Y2Sc3Fe8Ge6C2 (space group Cm) / ML-r2SCAN / elastic anisotropy (universal index) 0.44
ordered ZnSe0.25S0.75 (space group P-43m) / ML-r2SCAN+rVV10 / E_coh 3.23 eV atom⁻¹
TiMnPtAl (space group I-4m2) / ML-r2SCAN / magnon bandwidth 114 meV
K3MgSn2H3Cl6 (space group R-3) / ML-r2SCAN + spin-orbit coupling / spin-splitting parameter α of the valence band 0.0000 eV Å
HAsTeO5 (space group P21/c) / ML-r2SCAN + spin-orbit coupling / spin-splitting parameter α of the valence band 0.0000 eV Å
Tb5ThAs6 (space group I-42d) / ML-r2SCAN+rVV10 / ν 0.235
Lu2ZnSe4 (space group P63mc) / ML-r2SCAN+rVV10 and r2SCAN / electron polaron binding energy 26 meV
CaMg6Zn6 (space group Immm) / ML-r2SCAN / ε2^inter(1.25 eV) 50.0
ThTbFe(CN)6 (space group P-31c) / ML-r2SCAN / mean phonon frequency 547 cm^-1
Ni6SnTe6O23 (space group P21/c) / ML-r2SCAN+U / maximum polar-mode LO frequency ωLO 789 cm^-1
Ga7Cu7HgPd28 (space group P4/nmm) / ML-r2SCAN / ε2^inter(1.5 eV) 27.5
VNi6Zn (space group P4/mmm) / ML-r2SCAN / reflectivity for light of wavelength 450 nm 67.6 %
RbSmS2 (space group R-3m), at 300 K / ML-r2SCAN+rVV10 / heat-capacity-weighted relative anharmonic linewidth (% of phonon frequency) 1.59
RaF3 (space group P21/m) / ML-r2SCAN shifted to the HSE06 gap / estimated offset of the absorption onset above the band gap 0.021 eV
AlBPd5 (space group Pmma) / ML-r2SCAN / ε2^inter(3 eV) 11.3
ScRhPdAu (space group F-43m) / ML-r2SCAN / E_coh 4.95 eV atom⁻¹
MgIr4La6 (space group I-42m) / ML-r2SCAN / 400–700 nm absorption cross section per volume of a sphere in water in the small-particle limit 13.3 μm²/μm³
LaMoSbO (space group P-3m1) / ML-r2SCAN / ε2^inter(3 eV) 13.7
bixbyite-structured In2O3 (110) covered by CoAl (110) / ML-r2SCAN+rVV10 / interfacial separation 1.44 angstrom
NiGa4Zn (space group Pmma) / ML-r2SCAN / tensile modulus 106 GPa
SrGaS3 (space group P-1) / ML-r2SCAN / magnetic moment per atom 0.000 μ_B/atom
Ca4RuIr (space group Cmmm) / ML-r2SCAN / ε2^inter(0.75 eV) 23.1
K2NaDyF6 (space group I4/m) / ML-r2SCAN shifted to the HSE06 gap / direct absorption onset at α = 10 μm⁻¹ 9.84 eV
Ba2Pd5In4 (space group I-4) / ML-r2SCAN+rVV10 / lowest bare plasma energy over all polarisations 2.66 eV